A fitted model's guesses for possibly hypothetical materials (not first-principles results):

## ScTaNb2Te10 (Cm, #8)
ML-r2SCAN+rVV10 results
ħω_p: 1.79 eV

## RbNiBiO3 (P213), (110) surface
ML-r2SCAN+U results
specific surface energy: 0.43 J/m^2

## TiGe2O6 (C2/c, #15), point defect Fe(Ge), in the growth environment that most promotes this defect
ML-r2SCAN with HSE06 band edges results
remark: further charges may be stable
defect formation energy at mid-gap: 1.06 eV

## orthorhombic W2C (010) on hexagonal InN (10-10)
ML-r2SCAN+rVV10 with HSE06 band edges results
remark: this method failed a lab check
Schottky barrier Φ_n: -0.78 eV

## Ca2Ni4GaP3(001) slab (P-4m2, #115)
ML-r2SCAN+rVV10 results
E_vac − E_F: 2.99 eV

## full-Heusler Ni2TiSn(110) slab
ML-r²SCAN results
r2SCAN-calculated hydrogen adsorption energy ΔE_H: -0.92 eV

## amorphous As93Zn5Si2 oxide
ML-r²SCAN results
remark: a learned potential made the glass
DC dielectric constant: 8.7

## SrAg6Ga2 (P4/mmm), (311) surface
ML-r²SCAN results
r2SCAN-calculated hydrogen adsorption energy ΔE_H: -0.14 eV

## CuAsO3F (P-1, #2), 300 K
ML-r²SCAN results
isotopically pure κ_ph: 5.0 W/(m K)

## 1L-phosphorene in contact with Sn (100)
ML-r2SCAN+rVV10 with HSE06 band edges results
remark: this method failed a lab check
Schottky barrier Φ_n: 0.45 eV

## DyRhIn (P-62m, #189)
ML-r²SCAN results
ħω_p: 3.35 eV

## BaLa2MgO5 (Immm)
ML-r²SCAN results
electron band mass: 0.83 m_0

## Cu3VO4 (I-42m), interstitial H, in the growth that favours it most
ML-r2SCAN with HSE06 band edges results
remark: further charges may be stable
defect formation energy at mid-gap: 1.10 eV

## InPtO3 (R-3)
ML-HSE results
estimated bandgap: 1.99 eV

## LaTa6Nb2(20-23) slab (P-3m1, #164)
ML-r²SCAN results
E_vac − E_F: 3.52 eV

## V3B(101) slab (Pnma, #62)
ML-r²SCAN results
specific surface energy: 3.19 J/m^2

## SrYCo2O5 (P1, #1)
ML-r2SCAN+U results
remark: without LO-TO splitting
highest optical phonon frequency at Γ: 638 cm-1

## V2Ta8O21 (C2/m), V migration by the interstitial mechanism, charge: 1, path: the easiest
ML-r2SCAN on a learned potential's paths results
migration barrier: 1.76 eV

## Ce4SnO6 (I4/mmm, #139)
ML-r²SCAN results
formation energy from the elements: -3.25 eV atom⁻¹

## CaNi4P4 (P-3m1)
ML-r2SCAN, quasi-harmonic to first order results
mean linear thermal expansion coefficient at room temperature from r2SCAN: 12.1 ppm/°C

## Tl4VCl7 (C2/m, #12)
ML-r2SCAN+U results
electron band mass: 14.5 m_0

## interface between crystalline Cu3MoN4 and a-Al2O3, interfacial oxygen 7 nm⁻²
ML-r²SCAN results
remark: a learned potential made the glass; this method failed a lab check
effective work function of the metal on the dielectric: 5.52 eV

## GdB2 on 3C-SiC (110)
ML-r²SCAN results
interfacial energy per unit area (γ_int): 2.06 J/m^2

## C16H18N2O (P-1)
ML-r2SCAN+rVV10 results
estimated bandgap: 3.04 eV

## V4N (Pmna, #53)
ML-r²SCAN results
ħω_p: 2.78 eV

## Sr2Pb2GdCu3O8 (P4/mmm, #123)
ML-r²SCAN results
shear modulus G: 51 GPa

## In2S5 (P212121)
ML-r2SCAN+rVV10 results
shear modulus G: 14.1 GPa

## PbCdOCl2 (P2_1/c, #14)
ML-r²SCAN results
compression modulus: 29.5 GPa

## Fe (110) on top of InTaO4 (010)
ML-r2SCAN+rVV10 with HSE06 band edges results
Schottky barrier Φ_n: 1.44 eV

## Gd7Ti8O26 (P1, #1)
ML-r2SCAN+U+rVV10 results
remark: without LO-TO splitting
highest optical phonon frequency at Γ: 808 cm-1

## La3AgO5 (Pbcm, #57)
ML-HSE results
high-frequency dielectric constant ε_∞: 4.27

## BaZrSi3O9 (P-6c2)
ML-r²SCAN results
remark: without LO-TO splitting
highest optical phonon frequency at Γ: 1126 cm-1